{"formula": "OZrPd2Bi2", "sg": "I-42d, No. 122", "xc": "ML-r2SCAN", "bulk modulus K [GPa]": 98}
{"formula": "AlZn3CrGa10Os4", "sg": "P4/m, No. 83", "xc": "ML-r2SCAN", "bulk modulus K [GPa]": 147}
{"formula": "Fe8Co4Pt17", "sg": "P4mm, No. 99", "xc": "ML-r2SCAN", "bulk modulus K [GPa]": 226}
{"formula": "Sr3Ni4As4", "sg": "Immm, No. 71", "xc": "ML-r2SCAN+rVV10", "bulk modulus K [GPa]": 85}
{"formula": "Bi2ZnO4", "sg": "P-1", "xc": "ML-r2SCAN+U+rVV10", "bulk modulus K [GPa]": 47.5}
{"formula": "SrPd2Zn9", "sg": "I41/amd, No. 141", "xc": "ML-r2SCAN", "bulk modulus K [GPa]": 92}
{"formula": "As6SnS10", "sg": "R-3m", "xc": "ML-r2SCAN+rVV10", "bulk modulus K [GPa]": 38.1}
{"formula": "WMoC2", "sg": "R3m, No. 160", "xc": "ML-r2SCAN", "bulk modulus K [GPa]": 363}